Estimated by a model fitted to DFT

Crystal & Functional & Remark & Ideal work of separation (W_sep) [J m⁻²] \\
\hline
Pm-3m PrB6(111) on P-31c Ti6O(0001) & estimated r2SCAN+rVV10 & - & 3.78 \\
FeNi (101)/TaNi3 (001) & estimated r2SCAN+rVV10 & - & 4.82 \\
Co2MnGe (111)/CaAg (001) & estimated r2SCAN+rVV10 & - & 2.82 \\
Fm-3m Ni(110) on Pmmn Cu3Al(001) & estimated r2SCAN+rVV10 & - & 3.96 \\
Pr (0001)/Ag2F (01-11) & estimated r2SCAN+rVV10 & - & 2.78 \\
Nb3S4 (10-10)/LaYO3 (100) & estimated r2SCAN+rVV10 & this method failed a lab check: work of separation & 1.34 \\
BiInO3 (100)/AlAs (110) & estimated r2SCAN+rVV10 & - & 1.85 \\
BeSiN2 (100)/RhF3 (01-12) & estimated r2SCAN+rVV10 & - & 1.98 \\
AgIn5Se8 (001)/BaSiO3 (001) & estimated r2SCAN+rVV10 & - & 0.44 \\
Cu3Sn (100)/NbTe2 (20-1) & estimated r2SCAN+rVV10 & - & 0.87 \\
Pm-3m TbZn(111) on Cmc21 Si2N2O(010) & estimated r2SCAN+rVV10 & this method failed a lab check: work of separation & 3.3 \\
Ba2Nb5O9 (001)/CdSnP2 (100) & estimated r2SCAN+rVV10 & this method failed a lab check: work of separation & 0.87 \\